Predictions of a model fitted to DFT for real and hypothetical materials

ML-r2SCAN+rVV10 run on LiHg2GaSe4 [No. 33], (110) surface, from the bulk band edges finished: ionisation energy = 5.85 eV
ML-r²SCAN run on SrSnSe2 [No. 31], (110) surface, from the bulk band edges finished: ionisation energy = 4.13 eV
ML-HSE06 run on Cs2SnP2 [No. 72], (110) surface, from the bulk band edges finished: ionisation energy = 2.39 eV
ML-HSE06 run on Mg2RbAlTe4 [No. 121], (001) surface, from the bulk band edges finished: ionisation energy = 5.31 eV
ML-r2SCAN+U run on Y2MoO6 [P-1], (101) surface, from the bulk band edges finished: ionisation energy = 6.96 eV
ML-r²SCAN run on ZnP2N4 [R-3], (11-20) surface, from the bulk band edges finished: ionisation energy = 6.66 eV
ML-r2SCAN+rVV10 run on ordered Cd0.375Zn0.625Br2 [No. 11], (10-1) surface, from the bulk band edges finished: ionisation energy = 7.20 eV
ML-r²SCAN run on Ag2CoAlO4 [P-3m1], (11-20) surface, from the bulk band edges finished: ionisation energy = 5.28 eV
ML-HSE06 run on Ba4Ce3O10 [No. 139], (101) surface, from the bulk band edges finished: ionisation energy = 4.93 eV
ML-HSE06 run on CrTiWO6 [No. 102], (110) surface, from the bulk band edges finished: ionisation energy = 6.53 eV
ML-r²SCAN run on Ca8PtGe15O40 [No. 6], (001) surface, from the bulk band edges finished: ionisation energy = 6.13 eV
ML-HSE06 run on Li2HgTiTe4 [No. 121], (101) surface, from the bulk band edges finished: ionisation energy = 5.64 eV
ML-HSE06 run on Ba3In3N5 [No. 15], (001) surface, from the bulk band edges finished: ionisation energy = 2.85 eV
ML-r²SCAN run on RhSi3P3 [No. 4], (001) surface, from the bulk band edges finished: ionisation energy = 5.67 eV
ML-r2SCAN+rVV10 run on In9BiP6S24 [No. 2], (12-1) surface, from the bulk band edges finished: ionisation energy = 6.06 eV
ML-HSE06 run on Ba2VO4Cl [No. 57], (100) surface, from the bulk band edges finished: ionisation energy = 7.14 eV
ML-HSE06 run on cubic double perovskite Ba2ZnUO6, (111) surface, from the bulk band edges finished: ionisation energy = 5.35 eV
ML-r²SCAN run on SrZnSnSe4 [Pnnm], (011) surface, from the bulk band edges finished: ionisation energy = 5.99 eV
ML-r²SCAN run on ordered Sr0.5Ca0.5O [No. 141], (101) surface, from the bulk band edges finished: ionisation energy = 3.69 eV
ML-r2SCAN+rVV10 run on Li5GeP3 [No. 62], (100) surface, from the bulk band edges finished: ionisation energy = 3.82 eV
ML-r²SCAN run on RbK2SrF5 [No. 127], (110) surface, from the bulk band edges finished: ionisation energy = 6.27 eV
ML-HSE06 run on Al4PdC4 [No. 186], (10-10) surface, from the bulk band edges finished: ionisation energy = 4.78 eV
ML-HSE06 run on HfGeO4 [No. 141], (310) surface, from the bulk band edges finished: ionisation energy = 8.98 eV
ML-HSE06 run on SrSiS3 [No. 15], (110) surface, from the bulk band edges finished: ionisation energy = 6.70 eV